Machine-learning estimates, not calculations

cubic indium sesquioxide, Mo-Be pair (MoIn–BeIn); ML-HSE06 hybrid DFT; binding energy of the complex for (Be_{In}–Mo_{In})^+1 from Be_{In}^-1 + Mo_{In}^+2 (positive if bound): 1.04 eV
ZB gallium(III) arsenide, Sc-N pair (ScGa–NAs); surrogate HSE06 hybrid DFT; binding energy of the complex for (N_{As}–Sc_{Ga})^0 from N_{As}^0 + Sc_{Ga}^0 (positive if bound): 0.54 eV
monoclinic HfO2 (P21/c), Zr on Hf's site next to interstitial Cr; surrogate HSE06 hybrid DFT; binding energy of the complex for neutral defects (positive if bound): 0.1 eV
rhombohedral perovskite lanthanum aluminum oxide, F-Sc pair (F_{i}–Sc_{Al}); estimated HSE06 hybrid DFT; binding energy of the complex for (Sc_{Al}–F_{i})^0 from Sc_{Al}^0 + F_{i}^0 (positive if bound): 0.46 eV
cubic diamond (carbon), Na-Bi pair (Na_{i}–Bi_{C}); estimated HSE06 hybrid DFT; binding energy of the complex for neutral defects (positive if bound): 3.41 eV
tetragonal SrTiO3 (I4/mcm), Cl on O's site next to a vacancy of Ti; ML-HSE06 hybrid DFT; binding energy of the complex for neutral defects (positive if bound): 3.28 eV
4H-carborundum, F-Cl pair (FC–ClSi); estimated HSE06 hybrid DFT; binding energy of the complex for (Cl_{Si}–F_{C})^+2 from Cl_{Si}^+1 + F_{C}^+1 (positive if bound): 2.29 eV
θ-aluminium oxide (#12), Li-Ta pair (Li_{i}–Ta_{Al}); ML-HSE06 hybrid DFT; binding energy of the complex for Fermi energy at the valence band edge (positive if bound): -0.92 eV
c-elemental silicon, Ni-Cl pair (Ni_{i}–Cl_{i}); ML-predicted HSE06 hybrid DFT; binding energy of the complex for (Cl_{i}–Ni_{i})^+1 from Cl_{i}^+1 + Ni_{i}^0 (positive if bound): 0.27 eV
zincblende aluminium arsenide, N-vacancy pair (N_{i}–v_{As}); ML-estimated HSE06 hybrid DFT; binding energy of the complex for Fermi energy at mid-gap (positive if bound): 2.34 eV
zincblende cadmium(II) telluride (#216), Ta-N pair (TaCd–NTe); ML-HSE06 hybrid DFT; binding energy of the complex for neutral defects (positive if bound): 2.05 eV
h-boron nitride (#194), vacancy-Mo pair (VN–MoB); estimated HSE06 hybrid DFT; binding energy of the complex for (Mo_{B}–v_{N})^0 from Mo_{B}^0 + v_{N}^0 (positive if bound): 4.83 eV
InGaZnO4 (indium gallium zinc oxide) (#10), Mn-Be pair (MnGa–BeZn), atomically ordered alloy; surrogate HSE06 hybrid DFT; binding energy of the complex for (Be_{Zn}–Mn_{Ga})^+2 from Be_{Zn}^0 + Mn_{Ga}^+2 (positive if bound): 0.17 eV
β-Ga2O3 (C2/m), Al on Ga's site next to Na on Ga's site; ML-predicted HSE06 hybrid DFT; binding energy of the complex for (Al_{Ga}–Na_{Ga})^+1 from Al_{Ga}^0 + Na_{Ga}^+1 (positive if bound): 0.15 eV
monoclinic zirconium oxide (#14), Ta-Sb pair (TaZr–SbZr); ML-estimated HSE06 hybrid DFT; binding energy of the complex for (Sb_{Zr}–Ta_{Zr})^0 from Sb_{Zr}^-1 + Ta_{Zr}^+1 (positive if bound): 0.27 eV
wurtzite GaN (P63mc), Ge on Ga's site next to La on Ga's site; surrogate HSE06 hybrid DFT; binding energy of the complex for (Ge_{Ga}–La_{Ga})^+1 from Ge_{Ga}^+1 + La_{Ga}^0 (positive if bound): 0.11 eV
rutile germanium oxide, Zr-Li pair (ZrGe–LiGe); ML-estimated HSE06 hybrid DFT; binding energy of the complex for (Li_{Ge}–Zr_{Ge})^-2 from Li_{Ge}^-2 + Zr_{Ge}^0 (positive if bound): 0.41 eV
rocksalt magnesia, Sc-C pair (ScMg–CMg); surrogate HSE06 hybrid DFT; binding energy of the complex for (C_{Mg}–Sc_{Mg})^-1 from C_{Mg}^-2 + Sc_{Mg}^+1 (positive if bound): 1.63 eV
CuAu-I ordered InGaAs2 (P-4m2), Ni on Ga's site next to interstitial vanadium (V, which isn't a vacancy), an ordered alloy; estimated HSE06 hybrid DFT; binding energy of the complex for (Ni_{Ga}–vanadium_{i})^+2 from Ni_{Ga}^-1 + vanadium_{i}^+3 (positive if bound): 1.02 eV
cuprite (dicopper oxide), Ni-I pair (NiCu–IO); ML-estimated HSE06 hybrid DFT; binding energy of the complex for (I_{O}–Ni_{Cu})^0 from I_{O}^0 + Ni_{Cu}^0 (positive if bound): 1.14 eV
zinc-blende GaP (F-43m), Ca on Ga's site next to In on Ga's site; estimated HSE06 hybrid DFT; binding energy of the complex for (Ca_{Ga}–In_{Ga})^-1 from Ca_{Ga}^-1 + In_{Ga}^0 (positive if bound): -0.04 eV
zincblende indium(III) phosphide (#216), Li-B pair (LiIn–BIn); ML-predicted HSE06 hybrid DFT; binding energy of the complex for Fermi energy at the valence band edge (positive if bound): 0.23 eV
HfZrO4 (hafnium zirconate) (#7), Ta-Al pair (TaZr–AlHf), atomically ordered alloy; ML-predicted HSE06 hybrid DFT; binding energy of the complex for neutral defects (positive if bound): 4.03 eV
β-trisilicon tetranitride, vacancy-Zn pair (VSi–ZnSi); estimated HSE06 hybrid DFT; binding energy of the complex for (Zn_{Si}–v_{Si})^-1 from Zn_{Si}^-1 + v_{Si}^0 (positive if bound): 1.15 eV
diamond-cubic Ge (Fd-3m), O on Ge's site next to Sn on Ge's site; surrogate HSE06 hybrid DFT; binding energy of the complex for Fermi energy at the conduction band edge (positive if bound): 0.59 eV
rutile SnO2 (P42/mnm), Be on Sn's site next to In on Sn's site; ML-predicted HSE06 hybrid DFT; binding energy of the complex for (Be_{Sn}–In_{Sn})^+1 from Be_{Sn}^+1 + In_{Sn}^0 (positive if bound): 1.21 eV
α-quartz silicon dioxide, H-P pair (H_{i}–P_{Si}); estimated HSE06 hybrid DFT; binding energy of the complex for neutral defects (positive if bound): 4.17 eV
2H-tungsten(IV) selenide, vacancy-C pair (VW–CSe); estimated HSE06 hybrid DFT; binding energy of the complex for Fermi energy at mid-gap (positive if bound): 0.72 eV
zircon-type hafnium orthosilicate, vacancy-Al pair (VHf–AlHf); ML-predicted HSE06 hybrid DFT; binding energy of the complex for (Al_{Hf}–v_{Hf})^+1 from Al_{Hf}^0 + v_{Hf}^+1 (positive if bound): 1 eV
molybdenite (molybdenum(IV) sulfide) (#194), Ti-K pair (TiMo–KMo); ML-predicted HSE06 hybrid DFT; binding energy of the complex for (K_{Mo}–Ti_{Mo})^0 from K_{Mo}^0 + Ti_{Mo}^0 (positive if bound): 1.32 eV
2H-aluminium nitride, C-Sb pair (C_{i}–Sb_{Al}); ML-HSE06 hybrid DFT; binding energy of the complex for (Sb_{Al}–C_{i})^0 from Sb_{Al}^0 + C_{i}^0 (positive if bound): 3.06 eV
wurtzite zinc(II) oxide (#186), Re-As pair (ReZn–AsO); estimated HSE06 hybrid DFT; binding energy of the complex for (As_{O}–Re_{Zn})^+2 from As_{O}^0 + Re_{Zn}^+2 (positive if bound): 1.93 eV